Surrogate-model predictions

Task: estimate the ML-predicted DFT-HSE06 result for a Fe–Te defect pair (Fe(Si)–Te(O)) in alpha-quartz silicon dioxide (#154).
Answer: Eb (positive = bound) for neutral defects 2.36 eV

Q: What does ML-predicted DFT-HSE06 give for F on N's site next to Y on Ga's site in wurtzite GaN (P63mc)?
A: The Eb (positive = bound) for F(N)•• + Y(Ga)× ⇌ (F(N)–Y(Ga))•• is 0.51 eV.